Learned estimates of DFT results for possibly hypothetical materials.

When glassy Si0.84B0.16O0.524N0.931 is calculated with ML-r²SCAN with HSE06's shift (remark: a learned potential made the glass; this method failed a lab check), the predicted Tauc optical gap is 4.8 eV.

When glassy (B2O3)0.437(La2O3)0.348(SiO2)0.125(TiO2)0.089 is calculated with ML-r²SCAN with HSE06's shift (remark: a learned potential made the glass; this method failed a lab check), the predicted Tauc optical gap is 4.9 eV.

We ran ML-r²SCAN with HSE06's shift on glassy (ZrO2)0.771(SrO)0.188(Bi2O3)0.042 (remark: a learned potential made the glass; this method failed a lab check) and found that its predicted Tauc optical gap is 4.6 eV.

We ran ML-r²SCAN with HSE06's shift on glassy Al0.58Si0.32B0.1O1.166N0.329 (remark: a learned potential made the glass; this method failed a lab check) and found that its predicted Tauc optical gap is 5.5 eV.

We ran ML-r²SCAN with HSE06's shift on glassy As6Te28Se66 (at.%) (remark: a learned potential made the glass; this method failed a lab check) and found that its predicted Tauc optical gap is 0.9 eV.

When glassy Ge34Sb9S57 (at.%) is calculated with ML-r²SCAN with HSE06's shift (remark: a learned potential made the glass; this method failed a lab check), the predicted Tauc optical gap is 1.5 eV.

We ran ML-r²SCAN with HSE06's shift on amorphous Si46Sr20Al19La15 oxide (remark: a learned potential made the glass; this method failed a lab check) and found that its predicted Tauc optical gap is 6.4 eV.

When amorphous Nb50Pb32Zr18 oxide is calculated with ML-r²SCAN with HSE06's shift (remark: a learned potential made the glass; this method failed a lab check), the predicted Tauc optical gap is 3.9 eV.

We ran ML-r²SCAN with HSE06's shift on glassy Al0.56Si0.24Hf0.2O1.251N0.313 (remark: a learned potential made the glass; this method failed a lab check) and found that its predicted Tauc optical gap is 4.8 eV.

We ran ML-r²SCAN with HSE06's shift on glassy Al0.59Hf0.41O1.198N0.338 (remark: a learned potential made the glass; this method failed a lab check) and found that its predicted Tauc optical gap is 4.3 eV.

We ran ML-r²SCAN with HSE06's shift on glassy Ta13Al8S79 (at.%) (remark: a learned potential made the glass; this method failed a lab check) and found that its predicted Tauc optical gap is 1.9 eV.

When glassy Ti0.84B0.16O0.274N1.097 is calculated with ML-r²SCAN with HSE06's shift (remark: a learned potential made the glass; this method failed a lab check), the predicted Tauc optical gap is 2.8 eV.

We ran ML-r²SCAN with HSE06's shift on amorphous Ca67La33 oxynitride with 6% N (remark: a learned potential made the glass; this method failed a lab check) and found that its predicted Tauc optical gap is 3.4 eV.

We ran ML-r²SCAN with HSE06's shift on glassy Al11As44Te45 (at.%) (remark: a learned potential made the glass; this method failed a lab check) and found that its predicted Tauc optical gap is 0.8 eV.

We ran ML-r²SCAN with HSE06's shift on amorphous Sb14Ge31S55 (remark: a learned potential made the glass; this method failed a lab check) and found that its predicted Tauc optical gap is 1.4 eV.

When glassy Si52Te31S17 (at.%) is calculated with ML-r²SCAN with HSE06's shift (remark: a learned potential made the glass; this method failed a lab check), the predicted Tauc optical gap is 1.4 eV.

When amorphous Ta86Ti10Y4 oxide is calculated with ML-r²SCAN with HSE06's shift (remark: a learned potential made the glass; this method failed a lab check), the predicted Tauc optical gap is 4.5 eV.

We ran ML-r²SCAN with HSE06's shift on amorphous Ca72Mg28 oxide (remark: a learned potential made the glass; this method failed a lab check) and found that its predicted Tauc optical gap is 4.4 eV.

We ran ML-r²SCAN with HSE06's shift on glassy (La2O3)0.319(TiO2)0.43(Sc2O3)0.163(ZrO2)0.089 (remark: a learned potential made the glass; this method failed a lab check) and found that its predicted Tauc optical gap is 4.6 eV.

When amorphous Te57Se43 is calculated with ML-r²SCAN with HSE06's shift (remark: a learned potential made the glass; this method failed a lab check), the predicted Tauc optical gap is 0.7 eV.

We ran ML-r²SCAN with HSE06's shift on amorphous Hf46Ni29Ti25 oxide (remark: a learned potential made the glass; this method failed a lab check) and found that its predicted Tauc optical gap is 4.2 eV.

We ran ML-r²SCAN with HSE06's shift on amorphous Y69Si27Zr4 oxynitride with 15% N (remark: a learned potential made the glass; this method failed a lab check) and found that its predicted Tauc optical gap is 4.4 eV.

When glassy Al0.35Si0.35Hf0.3O1.614N0.14 is calculated with ML-r²SCAN with HSE06's shift (remark: a learned potential made the glass; this method failed a lab check), the predicted Tauc optical gap is 5.3 eV.

When amorphous W57Cu43 oxide is calculated with ML-r²SCAN with HSE06's shift (remark: a learned potential made the glass; this method failed a lab check), the predicted Tauc optical gap is 3.9 eV.

When glassy Si0.61Ca0.3Al0.09O0.916N0.493 is calculated with ML-r²SCAN with HSE06's shift (remark: a learned potential made the glass; this method failed a lab check), the predicted Tauc optical gap is 5.3 eV.

When glassy Nb69As12Se19 (at.%) is calculated with ML-r²SCAN with HSE06's shift (remark: a learned potential made the glass; this method failed a lab check), the predicted Tauc optical gap is 2.7 eV.

When glassy (HfO2)0.795(Ta2O5)0.145(Al2O3)0.06 is calculated with ML-r²SCAN with HSE06's shift (remark: a learned potential made the glass; this method failed a lab check), the predicted Tauc optical gap is 5.0 eV.

We ran ML-r²SCAN with HSE06's shift on glassy As10Sb57Se33 (at.%) (remark: a learned potential made the glass; this method failed a lab check) and found that its predicted Tauc optical gap is 0.4 eV.

When amorphous Ta54Ti40Bi6 oxide is calculated with ML-r²SCAN with HSE06's shift (remark: a learned potential made the glass; this method failed a lab check), the predicted Tauc optical gap is 4.2 eV.

We ran ML-r²SCAN with HSE06's shift on amorphous Al64Hf36 oxide (remark: a learned potential made the glass; this method failed a lab check) and found that its predicted Tauc optical gap is 5.8 eV.

We ran ML-r²SCAN with HSE06's shift on glassy (SiO2)0.699(P2O5)0.11(B2O3)0.117(GeO2)0.074 (remark: a learned potential made the glass; this method failed a lab check) and found that its predicted Tauc optical gap is 6.7 eV.

We ran ML-r²SCAN with HSE06's shift on glassy (PbO)0.75(Ta2O5)0.25 (remark: a learned potential made the glass; this method failed a lab check) and found that its predicted Tauc optical gap is 3.6 eV.